Estimates for ideal, clean interfaces

Q: What does estimated r2SCAN+rVV10 give for Ca(001) on GeO2(100) (rutile structure) (remark: this method failed a lab check: a work of adhesion's change between two substrates)?
A: The ideal work of separation is 2.42 J/m2.

Q: What does estimated r2SCAN+rVV10 give for Pd4Se(110) on an Au(111) substrate?
A: The ideal work of separation is 2.65 J/m2.

Q: What does estimated r2SCAN+rVV10 give for rhombohedral Al2O3(01-12) on a BeF2(10-10) substrate?
A: The ideal work of separation is 2.43 J/m2.

Q: What does estimated r2SCAN+rVV10 give for Ca(100) on a MoSe2(0001) substrate (remark: this method failed a lab check: work of separation)?
A: The ideal work of separation is 1.13 J/m2.

Task: estimate the estimated r2SCAN+rVV10 result for TaNi3(100) on a PtCoO2(0001) substrate.
Answer: ideal work of separation 6.19 J/m2

Task: estimate the estimated r2SCAN+rVV10 result for Pt6Si5(001) on a Mo2GaC(10-12) substrate.
Answer: ideal work of separation 2.86 J/m2

Task: estimate the estimated r2SCAN+rVV10 result for I4/mcm Mo2B(101) on Fm-3m Ca(100).
Answer: ideal work of separation 2.2 J/m2

Q: What does estimated r2SCAN+rVV10 give for Fm-3m LaH2(110) on I41/a SrWO4(001) (remark: this method failed a lab check: work of separation)?
A: The ideal work of separation is 0.96 J/m2.

Task: estimate the estimated r2SCAN+rVV10 result for Pm-3m BaNbO3(100) on C2/m CuAl(10-1).
Answer: ideal work of separation 1.81 J/m2

Task: estimate the estimated r2SCAN+rVV10 result for R-3m KTbS2(10-11) on I4/mmm KrF2(101).
Answer: ideal work of separation 0.55 J/m2

Q: What does estimated r2SCAN+rVV10 give for Pd(111) on a LiC(011) substrate (remark: this method failed a lab check: work of separation)?
A: The ideal work of separation is 1.93 J/m2.

Q: What does estimated r2SCAN+rVV10 give for TaN(10-11) (P-6m2) on a PdCoO2(0001) substrate?
A: The ideal work of separation is 5.88 J/m2.

Q: What does estimated r2SCAN+rVV10 give for P4/nmm ThOS(001) on Pm-3m BaSnO3(110)?
A: The ideal work of separation is 1.48 J/m2.

Task: estimate the estimated r2SCAN+rVV10 result for P63/mmc Hf2S(0001) on I41/amd ScVO4(100) (remark: this method failed a lab check: work of separation).
Answer: ideal work of separation 3.13 J/m2

Q: What does estimated r2SCAN+rVV10 give for P63/mmc Ti3AlC2(0001) on Pm-3m Ba3SnO(110)?
A: The ideal work of separation is 1.47 J/m2.

Q: What does estimated r2SCAN+rVV10 give for tetragonal BaTiO3(110) on a Si3Ge(110) [diamond structure (100)] substrate?
A: The ideal work of separation is 1.47 J/m2.

Task: estimate the estimated r2SCAN+rVV10 result for TaB(010) on a GdSb(100) substrate.
Answer: ideal work of separation 3.48 J/m2

Q: What does estimated r2SCAN+rVV10 give for Ni2B(101) on an In(101) substrate?
A: The ideal work of separation is 2.67 J/m2.

Task: estimate the estimated r2SCAN+rVV10 result for RuAl(100) on a Ti2AlC(0001) substrate.
Answer: ideal work of separation 5.79 J/m2

Task: estimate the estimated r2SCAN+rVV10 result for AgGaTe2(110) on a CaCd2P2(0001) substrate.
Answer: ideal work of separation 0.47 J/m2

Q: What does estimated r2SCAN+rVV10 give for Sc(0001) on ThO2(111) (fluorite structure) (remark: this method failed a lab check: a work of adhesion's change between two substrates)?
A: The ideal work of separation is 1.54 J/m2.

Task: estimate the estimated r2SCAN+rVV10 result for Pm-3n V3Ge(111) on I41/amd Sn(101).
Answer: ideal work of separation 2.99 J/m2

Task: estimate the estimated r2SCAN+rVV10 result for Im-3m Ta(110) on P63/mcm Zr5Si3(10-11).
Answer: ideal work of separation 3.71 J/m2

Q: What does estimated r2SCAN+rVV10 give for Ce(111) on Mo2C(111) (ζ-Fe2N type) (remark: this method has passed no lab check, and failed one on pairs that react)?
A: The ideal work of separation is 3.62 J/m2.